ML estimates (not calculations).

When Cr(110) on La2SiO5(100) (X1 oxyorthosilicate structure) is calculated with ML-r²SCAN+rVV10 with HSE06 band edges, the Schottky barrier Φn is 2.02 eV.